Estimates, from a fitted model

# ML-estimated atomic volume [Å³]; ML-estimated Vickers hardness [GPa]; ML-estimated bulk modulus K [GPa]; ML-estimated Youngs modulus [GPa]; ML-estimated Debye temperature [K]
Ca2CoGe2S6O = 21.4 2.99 52 56 290
LaB7ClO15 [#14] = 12.92 6.5 52 74 470
BaNa2Si2S6 = 24.2 2.09 27 36.9 250
NbH13Si6S3Cl6 = 17.96 1.32 9 15.4 200
Li2NaRhF6 = 11.26 3.11 51 70 410
F12H12Br2Cl2CuSe2 = 12.80 1.04 16 19.4 220
Cr2P2H14C6N4O7 = 10.48 2.45 20 31.3 350
K3O15PSe3Ti = 15.09 2.94 39 57 340
Li2H10SnS8 = 16.02 0.90 12 16.6 240
KPb2F5 = 17.44 0.96 31 42.8 200
CsInI3 = 45.3 0.71 13 15.9 100
LiY0.98Ho0.02F4 = 11.95 2.60 80 92 430
Rb4WC3O11 = 15.80 1.96 26 33.2 240
CaNd2ZnO5 = 13.54 7.7 130 165 420
HfCs4S4 = 37.4 1.00 17 18.9 130
Gd6NbBiO13 = 14.40 7.1 130 166 380
IrC = 10.64 16.7 310 333 360
LiTe2H6C3Br = 15.68 1.31 11 14.2 180
ZnH6Mo4SN = 10.30 4.05 90 114 380
CsP5C3O4 = 20.2 3.30 13 20.9 220
MgTa2Ni2F16 = 13.19 3.68 33 68 340
LiNb3S8 = 19.46 3.12 54 66 290
Gd2Pt2Pb = 22.6 3.89 100 101 190
Lu5Re2Se12 = 24.1 2.93 57 73 200